According to ML-r2SCAN, KSr₂OsS₅ (Immm) has an energy of the next same-spin conduction band above the lowest conduction band of 0.1 eV. At the ML-r2SCAN level, CaLa₅Ag₆ (Cmmm) shows a perceptual lightness L* of 77.